Q: What does ML-r2SCAN+rVV10 give for C7H6N4Mg (C2/c)?
A: The hole mass is 6.0 m_e.

Q: What does ML-HSE give for NiO4Sn2 (C2/m)?
A: The conduction-band effective mass is 0.45 m_e.

Q: What does ML-r²SCAN give for non-crystalline 44SiO2–38HfO2–18ZrO2 (mol%) (remark: a learned potential made the glass)?
A: The total dielectric constant (electronic + ionic) is 10.7.

Task: estimate the ML-r²SCAN result for HfIr2LaNb (I-4m2).
Answer: E_f -0.79 eV atom⁻¹

Q: What does ML-HSE give for SrMg3N2Br2 (Pm)?
A: The estimated E_gap is 3.21 eV.

Task: estimate the ML-HSE result for BiNbO8PTl (P2_1).
Answer: estimated E_gap 3.13 eV

Task: estimate the ML-r²SCAN result for Mn5Ru (Cmmm).
Answer: intrinsic resistivity at 300 K 36.9 micro-ohm cm

Task: estimate the ML-r2SCAN+rVV10 result for 1L PdS2 in contact with Mg(0001).
Answer: work of separation without relaxation 2.98 J m-2

Q: What does ML-HSE give for Mg on Al's site in In7AlP8 (F-43m) (remark: further charges may be stable)?
A: The transition level ε(0/-) measured from the VBM is 0.05 eV.

Q: What does ML-r2SCAN+rVV10 give for AgNa7Pd4Se8 (P-6m2)?
A: The E_f is -0.84 eV atom⁻¹.

Q: What does ML-r2SCAN+rVV10 give for Rb3SbSe4 (Pnma)?
A: The conduction-band effective mass is 0.65 m_e.

Task: estimate the ML-r²SCAN result for Bi2C3PTi7V (C2).
Answer: intrinsic resistivity at 300 K 61 micro-ohm cm

Q: What does ML-r²SCAN give for the (001) facet of Ca19O37PtSi8 (P2_12_12_1) (from the bulk band edges)?
A: The ionisation energy is 4.24 eV.

Q: What does ML-r²SCAN give for a neutral Ru vacancy in Mg3Ru2O7 (Ccce) (Ru-rich)?
A: The formation energy E_f is 2.30 eV.

Task: estimate the ML-r²SCAN result for AgCaGaGeY4 (Ima2).
Answer: incompressibility 57 GPa

Q: What does ML-r2SCAN+rVV10 give for C7H14O6 (P-3m1)?
A: The E_f is -0.55 eV atom⁻¹.

Q: What does ML-r2SCAN+rVV10 give for Br4Ce2Cl13Cu4Pa (Pmn2_1)?
A: The conduction-band effective mass is 41 m_e.

Task: estimate the ML-r2SCAN+rVV10 result for the (110) facet of IrO5Sr3 (C2/c).
Answer: ionisation energy 2.51 eV

Q: What does ML-DD-RSH-CAM give for the H interstitial in CdHgS2 (Pna2_1) (remark: further charges may be stable)?
A: The transition level ε(+/0) measured from the VBM is 1.69 eV.

Task: estimate the ML model of a dielectric-dependent hybrid + spin-orbit coupling result for a SrSnO3/La0.5Y0.5GaO3 heterostructure, strained to NaTaO3 (001) (remark: this method failed a lab check).
Answer: VBO (first layer relative to the second layer) -0.58 eV

Q: What does ML-r²SCAN give for a crystalline Nb3YN4/a-HfO2 gate stack (remark: a learned potential made the glass)?
A: The ideal work of separation with unrelaxed surfaces is 2.20 J m-2.

Task: estimate the ML-r²SCAN result for CoIr2Mn8 (C2/m).
Answer: free-carrier plasma frequency 2.44 eV

Q: What does ML-GGA-PBEsol give for Nb2Mn9Ge (P4/mmm)?
A: The modulus of rigidity is 104 GPa.

Q: What does an ML model of the study of a defect (r2SCAN, against HSE06's band edges) give for the Al interstitial in BiLa3O6 (R-3) (remark: further charges may be stable)?
A: The E_form (mid-gap Fermi level, growth conditions favoring the defect) is 4.14 eV.